Q: What does ML-r²SCAN with HSE06 band edges give for MgIn on F-terminated diamond(001) (remark: this method failed a lab check)?
A: The electron injection barrier is 0.82 eV.